Task: estimate the ML-DFT (r2SCAN) result for a BaRuSb2(010) slab [Cmcm, no. 63].
Answer: vacuum work function 4.14 eV

Task: estimate the ML-DFT (r2SCAN) result for the (102) surface of MnFe5RhPt [P4mm].
Answer: vacuum work function 4.36 eV

Q: What does ML-r²SCAN+rVV10 give for an IrTe2(20-3) slab [C2, no. 5]?
A: The vacuum work function is 4.97 eV.

Task: estimate the ML-DFT (r2SCAN) result for a Ba3BiSnO4(130) slab [Cmcm, no. 63].
Answer: vacuum work function 2.57 eV

Q: What does ML-r²SCAN+rVV10 give for a MoS3(110) slab [P2_1/m, no. 11]?
A: The vacuum work function is 4.74 eV.

Task: estimate the ML-r²SCAN+rVV10 result for the (210) surface of Fe2IrGa [F-43m].
Answer: vacuum work function 4.50 eV

Task: estimate the ML-DFT (r2SCAN) result for a NaPtPb2(021) slab [Cmcm, no. 63].
Answer: vacuum work function 3.26 eV

Q: What does ML-r²SCAN+rVV10 give for a EuZn(11-20) slab [P6_3/mmc, no. 194]?
A: The vacuum work function is 2.95 eV.